Estimates, from a fitted model

Columns: ML-estimated fundamental gap [eV]; ML-estimated Debye temperature θ_D [K]; ML-estimated thermal conductivity [W/(m K)]
Ca4.6Ba0.4Ge3O11 5.2, 430, 2.54
Ga4Y9CsSe2S18 2.7, 290, 1.39
K8Sm15P25 0.8, 280, 2.33
Li0.98Ag0.02BiSe2 0.32, 200, 0.72
Rb4Hf3S15 2.5, 210, 1.32
CsPbBr2.14Cl0.86 2.4, 130, 0.308
Ge0.85Si0.15 0.9, 390, 14.3
tetragonal LaMn0.96Mg0.04PO (space group P4/nmm) 1.0, 300, 4.03
Ta0.4O0.6Se3 1.4, 170, 1.15
CdAg2Se3SSn 1.3, 170, 0.56
Ce0.4La1.6TeO2 2.1, 260, 2.74
CuC3 2.6, 490, 22.2
MnYbZrO3 0.9, 410, 2.46
Cd4Te9As4 0.9, 180, 0.76
RbBi1.1In0.9Br7 2.8, 110, 0.301
Ag2S3.94O0.06SiZn 3.2, 260, 0.50